These calculated values have been blurred a little, so none is exact

approximate HSE06 predicts that As substituting for Ge next to an extra, interstitial O atom in diamond-cubic Ge has a binding energy for all-neutral constituents of -0.45 eV.
approximate HSE06 gives the nearest-neighbour pair of the Zn-on-Sn substitution and a single H interstitial in rutile SnO2 a binding energy (positive if they attract) (Zn_Sn(-1) + H_i(+1) → Zn_Sn–H_i(0)) of 0.92 eV.
approximate HSE06 predicts that a nearest-neighbor pair of an O_i interstitial and a Sc_Si substitution in 4H-SiC has a charge-conserving binding energy for Sc_Si(0) + O_i(0) → Sc_Si–O_i(0) of 2.32 eV.
approximate HSE06 gives the C_Ga-Sc_Ga pair in alpha-GaN a binding energy (positive if they attract) (between neutral defects) of -0.01 eV.